{"formula": "amorphous Hf0.7B0.3O1.85 gate dielectric on GaSb", "xc": "ML-r2SCAN with hybrid band edges", "remark": "a learned potential made the glass; this method failed a lab check", "conduction-band offset (Hf0.7B0.3O1.85 minus GaSb) [eV]": 2.59}
{"formula": "amorphous Hf0.8Y0.2O1.9 gate dielectric on GaN", "xc": "ML-r2SCAN with hybrid band edges", "remark": "a learned potential made the glass; this method failed a lab check", "conduction-band offset (Hf0.8Y0.2O1.9 minus GaN) [eV]": 1.81}
{"formula": "amorphous Ge1O1.71N0.19 on monolayer WSe2", "xc": "ML-r2SCAN with hybrid band edges", "remark": "a learned potential made the glass; this method failed a lab check", "conduction-band offset (Ge1O1.71N0.19 minus WSe2) [eV]": -0.24}
{"formula": "amorphous Ga0.8La0.2O1.5 on 4H-SiC", "xc": "ML-r2SCAN with hybrid band edges", "remark": "a learned potential made the glass; this method failed a lab check", "conduction-band offset (Ga0.8La0.2O1.5 minus 4H-SiC) [eV]": -0.52}